A fitted model's guesses for known or invented materials

CsMgP3O9 (space group P-6c2, hexagonal), N replacing O (N_O), in the growth environment that most promotes this defect
functional: ML-r²SCAN with HSE06 band edges
remark: further charges may be stable
energy of formation for net charge -1 with the electron chemical potential at the VBM: 4.67 eV

Ti2Pt2SnSi (titanium platinum tin silicide) (space group Pm, monoclinic), Al replacing Si (Al_Si), in the growth environment that most promotes this defect
functional: ML-r²SCAN with HSE06 band edges
remark: further charges may be stable
energy of formation for net charge -1 with the electron chemical potential at the VBM: 0.40 eV

Ta2Sn3Se8 (tantalum tin selenide) (space group Pbam, orthorhombic), interstitial Se (Se_i), in the growth environment that most promotes this defect
functional: ML-r²SCAN with HSE06 band edges
remark: further charges may be stable
energy of formation for net charge -1 with the electron chemical potential at the VBM: 2.08 eV

SrBe2As2 (strontium beryllium arsenide) (space group P2/m, monoclinic), Sn replacing As (Sn_As), in the growth environment that most promotes this defect
functional: ML-r²SCAN with HSE06 band edges
remark: further charges may be stable
energy of formation for net charge -1 with the electron chemical potential at the VBM: 1.91 eV

SbAsO3 (space group P2_1/c, monoclinic), H interstitial defect (H_i), in the growth environment that most promotes this defect
functional: ML-r²SCAN+rVV10 with HSE06 band edges
remark: further charges may be stable
energy of formation for net charge -1 with the electron chemical potential at the VBM: 4.82 eV

Sn4Se3S (space group P-1, triclinic), S on the Sn site (S_Sn), in the growth environment that most promotes this defect
functional: ML-r²SCAN+rVV10 with HSE06 band edges
remark: further charges may be stable
energy of formation for net charge -1 with the electron chemical potential at the VBM: 2.46 eV

La2Ti2SiO9 (space group C2/m, monoclinic), Ni replacing Si (Ni_Si), in the growth environment that most promotes this defect
functional: ML-r²SCAN with HSE06 band edges
remark: further charges may be stable
energy of formation for net charge -1 with the electron chemical potential at the VBM: 3.72 eV

In3AlN4 (indium aluminum nitride) (space group Pm, monoclinic), In-site vacancy (V_In), in the growth environment that most promotes this defect
functional: ML-r²SCAN with HSE06 band edges
remark: further charges may be stable
energy of formation for net charge -1 with the electron chemical potential at the VBM: 7.09 eV